# Surrogate-model predictions for materials that may not exist (not simulated directly)

compound; space group; case; method; remark; result
amorphous Si0.46Al0.27La0.27O1.73; -; -; an ML model of a learned potential; -; density 3.64 g/cm³
tantalum gallium cobalt boride (Ta2GaCo3B3); No. 143; -; ML-PBEsol; -; resistivity at 300 K 86 μΩ cm
rubidium sodium aluminum fluoride (Rb2NaAlF6); No. 225; -; ML-r2SCAN; without LO-TO splitting; highest zone-center phonon frequency 579 cm⁻¹
amorphous Sb0.45H0.55 (2.324 g/cc); -; -; ML-r2SCAN+rVV10; a learned potential made the glass; formation energy 0.19 eV/atom
indium(101)/zinc blende-type silicon carbide (110) stack; -; -; ML-r2SCAN+rVV10 with HSE06 band edges; -; electron barrier 0.56 eV
yttrium tungsten boride (YWB4); No. 55; C_{B} defect, optimal growth conditions for forming the defect; ML-r2SCAN with HSE06 band edges; further charges may be stable; formation energy with Fermi level in mid gap 0.69 eV
Hf5Zr3GaN7; P4/mmm; -; ML-PBEsol; -; predicted band gap 0.00 eV
single-layer molybdenum diselenide supported on Ti3C2Cl2; -; -; ML-r2SCAN+rVV10; -; unrelaxed work of separation 0.28 J/m²
niobium arsenide (Nb4As); No. 64; (010)-oriented surface; ML-RPBE; -; adsorption energy of CH3 by RPBE 0.06 eV
Sc2TeSe2; R-3m; (0001) surface, from the bulk band edges; ML-HSE06; -; ionization potential 6.19 eV
Pd5B2(201)/manganese titanate (01-12); -; -; ML-r2SCAN+rVV10 with HSE06 band edges; this method failed a lab check; electron barrier 1.45 eV
κ-Na2Si2O5; -; -; ML-r2SCAN; -; electronic permittivity by r2SCAN 2.28
Au7Bi8; P-3m1; (01-11) surface; ML-r2SCAN+rVV10; -; surface energy 0.66 J/m²
Nb0.59Ir0.07Co0.06B0.28 glass; -; -; ML-r2SCAN; "a learned potential made the glass; the modulus is about 15% above a fully relaxed glass's"; Young's modulus 190 GPa
CsCuP2S6; No. 164; at T = 300 K; ML-r2SCAN; -; isotopically pure lattice thermal conductivity 0.74 W/(m K)
single-layer indium monoselenide supported on zirconium silicon telluride; -; -; ML-r2SCAN+rVV10 with HSE06 band edges; this method failed a lab check; electron barrier 0.86 eV
β-AlGaO3/β-AlIn0.5Ga0.5O3 on β-AlGaO3(−201); -; -; an ML model of a dielectric-dependent hybrid + SOC; this method failed a lab check; electron barrier from the first layer into the second -0.71 eV
amorphous Sb7Se52S41; -; -; ML-r2SCAN with HSE06's shift; "a learned potential made the glass; this method failed a lab check"; predicted Tauc gap 1.60 eV
NH4CdSO4·H2O; Pnma; -; ML-HSE06; -; predicted band gap 5.66 eV
YbMnNi2Ir4 intermetallic; No. 102; -; ML-r2SCAN; -; formation energy -0.26 eV per atom
(Te,V)O_x-inserted amorphous SiO2/HfO2 (inserted cations: 50% Te, 50% V); -; -; ML-r2SCAN; "a learned potential made the glass; this method failed a lab check; the HfO2 is largely crystalline"; threshold shift -0.665 V
Cs8MgTi4Cd3Te16; No. 2; temperature: 300; ML-r2SCAN+rVV10; -; mean lattice thermal conductivity with one isotope of each element at 300 K by the Boltzmann equation in r2SCAN 0.240 W/(m K)
Co2Te3O7(SeO3); No. 62; Cl_{O} defect; ML-HSE06; further charges may be stable; transition level above valence band (+1/0) 2.09 eV
potassium molybdenum oxide (K4Mo15O24); No. 12; -; ML-r2SCAN; -; shear modulus 64 GPa
CuPaSbSeS2; No. 63; -; ML-r2SCAN; -; bulk modulus 59 GPa
CrSn4PtWSe12; No. 111; -; ML-r2SCAN+rVV10; -; formation energy -0.39 eV per atom
Al0.875Ga0.125As0.625Sb0.375/In0.25Al0.75As0.5625Sb0.4375, pseudomorphic on Al0.8125Ga0.1875Sb(001); -; -; ML-HSE06 + SOC; this method failed a lab check; hole barrier from the first layer into the second 0.02 eV
ZnBeSi2N4; No. 82; Pm_{Zn} defect; ML-r2SCAN with HSE06 band edges; "further charges may be stable; 4f levels left out"; transition level above valence band (+1/0) 4.55 eV
CuPd(110)/cobalt disilicide (110) stack; -; -; ML-r2SCAN+rVV10; this method failed a lab check; work of separation 3.79 J/m²
CaMnO2Br; No. 12; -; ML-HSE06; -; predicted band gap 2.85 eV
FBr; No. 221; (100)-oriented surface; ML-r2SCAN+rVV10; -; ionization potential 7.15 eV
AlAs0.9375P0.0625/In0.6875Al0.3125As0.4375P0.5625 on Ge(110); -; -; ML-HSE06 + SOC; this method failed a lab check; hole barrier from the first layer into the second -0.36 eV